Formula; Symmetry; Case; Theory; LTC along the c-axis [W/mK]
TiMnGa2O6; R3; at 300 K; ML-r2SCAN+U; 6.2
BaBiMnFeO5; P4/nmm, tetragonal; temp. 300 K; ML-r2SCAN meta-GGA; 2.05
RaCa5Sb4; P-3m1, trigonal; temp. 300 K; ML-r2SCAN+rVV10; 1.31
Gd12Ta3AsO28; C2/m; at 300 K; ML-r2SCAN meta-GGA; 3.9
Ag2Al2TeO3; C2, monoclinic; temp. 300 K; ML-r2SCAN+rVV10; 1.26
SOBr4; I4; at 300 K; ML-r2SCAN+rVV10; 0.60
LuBa2O4Br; P4/mmm, tetragonal; temp. 300 K; ML-r2SCAN meta-GGA; 1.17
LiSiF5; Pnma, orthorhombic; temp. 300 K; ML-r2SCAN meta-GGA; 2.31
CdFeCrO4; Imma, orthorhombic; temp. 300 K; ML-r2SCAN+U; 12.9
CsRbBi2; P212121; at 300 K; ML-r2SCAN meta-GGA; 0.310
Rb2Pt3S4; Fmmm, orthorhombic; temp. 300 K; ML-r2SCAN+rVV10; 0.47
Ca2Pd3O8; C2/m; at 300 K; ML-r2SCAN meta-GGA; 21.8